Machine-learning estimates, not calculations

Compound, Symmetry, Case, Theory, Remark, Result
zinc-blende SiGe, -, "In at a site normally held by Si and Sc occupying one Si site on neighbouring sites, an ordered alloy", ML-HSE06, shallow levels aren't counted, -1/-2 level relative to the VBM 0.23 eV
α-Al2O3, R-3c, Na on Al's site next to interstitial H, ML-estimated HSE06, shallow levels aren't counted, position of the +2/+1 level above the VBM 0.28 eV